Estimates, from a fitted model

Columns: ML-estimated band gap E_g [eV]; ML-estimated T_m [K]; ML-estimated energy of formation [eV/atom]; ML-estimated compression modulus [GPa]; ML-estimated coefficient of linear thermal expansion [10⁻⁶/K]
SbF5 (P63/mmc), 6.4 350 -2.3 13.2 27
Mn0.05Ni0.95O, 3.7 2000 -1.3 191 11
LaNbAgN3O4, 2.7 1200 -1.6 70 12
Ba2Cr0.04V3.96Te3O18, 2.3 1200 -2.2 48.7 11
Tl2Cr0.25In0.75GaTe4, 0.8 940 -0.40 22.5 16
PrBe3Sb3 (P6_3/mmc), 0.19 1400 -0.39 64 11
Ag1.5Cu0.5EuGeSe4, 1.8 1100 -0.8 42.8 13
MgAsS3, 2.7 920 -0.75 32.7 14
CuGeSrS4, 2.5 1100 -1.0 43.7 13
Bi2CdSe4, 0.63 1000 -0.41 45.5 14
NaGaS2, 3.6 1200 -1.2 36.0 16
Tb0.98Gd0.02Nb2BiO8, 3.5 1700 -2.8 134 8
Ga1.4Cu0.6Se2.2, 1.6 1300 -0.65 61 9
Hg2O2S3I4, 2.4 570 -0.48 15.1 25
Eu2MgGe2S6O, 2.3 1300 -1.6 48.6 10
NbNaGe3S9, 2.4 1000 -0.68 22.9 12
SMgBi, 0.57 1100 -0.9 38.6 15
Li0.99Cs0.01Ca2BCl2O3, 6.9 1300 -2.9 46.6 17
RbEuPS4, 2.3 1100 -1.4 22.5 21
Na2Pd3Se4, 1.0 980 -0.63 40.1 22
Mg6Al8HgSe19, 3.0 1300 -1.2 44.8 9
KCeAsSe4, 1.6 1000 -1.2 22.0 22
Ba2Cu0.3Ni0.7WO6, 2.7 2000 -2.6 139 11
Ga1.65Cu0.6S2.4, 2.4 1400 -0.8 76 9